Please note that all values here are machine-learned estimates of the indicated method's results, not actual calculations or measurements. Some random noise has been added.

Turning to a pair made of ruthenium in an interstitial position and a lattice vacancy in silicon (Si), the estimated DFT-HSE06 binding energy (positive if they attract) (between neutral defects) amounts to about 3.70 eV.
Density functional theory with estimated DFT-HSE06 puts the binding energy (positive if they attract) (between neutral defects) for Ag on Ge's site next to H on Ge's site in diamond-cubic Ge (Fd-3m) at 1.2 eV.
Based on estimated DFT-HSE06, the binding energy (positive if they attract) (between neutral defects) for a nitrogen–aluminum defect pair (NSi–AlSi) in elemental silicon is estimated at 2.2 eV.
In this work, the pair binding energy for neutral pair from neutral constituents (> 0 is attractive) for the Br–Nb complex (BrGe–NbGe) in α-germanium at the estimated DFT-HSE06 level is 2.1 eV.
Going by estimated DFT-HSE06, the complex binding energy (positive = bound) for neutral pair from neutral constituents for a Hf dopant on a Si site paired with W in an interstitial position in zinc-blende SiGe (ordered mixed crystal) should be 1.0 eV.
Property: binding energy (positive if bound) for neutral pair from neutral constituents; system: Ga at a substitutional site next to the Nb interstitial (Ga_Si–Nb_i) in diamond cubic Si (Fd-3m); estimated DFT-HSE06 value: 2.0 eV.
The estimated DFT-HSE06 number for the interstitial detachment energy (cost of moving the added interstitial far from the cluster, all species neutral) of Ge containing a single Na interstitial attached to a complex of one vacancy and four In on adjoining lattice sites is about 0.86 eV.
When ruthenium in an interstitial position complexed with substitutional lithium on the silicon site in zinc-blende Si$_{0.5}$Ge$_{0.5}$ (an ordered alloy) is treated with estimated DFT-HSE06, the binding energy of the complex (isolated defects minus complex) for neutral pair from neutral constituents is 2.7 eV.
For a Mg–Fe defect pair (Mg_Ge–Fe_i) in diamond-cubic Ge (Fd-3m), the binding energy Eb for neutral defects (positive if bound) at the estimated DFT-HSE06 level of theory is 2.07 eV.
For Br on Ge's site next to interstitial Cu in zinc-blende SiGe (F-43m, an ordered alloy), estimated DFT-HSE06 gives the binding energy (positive if they attract) (between neutral defects) as 1.8 eV.
The estimated DFT-HSE06 value of the pairing energy (isolated defects minus complex) for neutral pair from neutral constituents for the Co_{Ge}–Al_{Ge} complex in zinc blende GeSi (chemically ordered alloy) is about -0.07 eV.
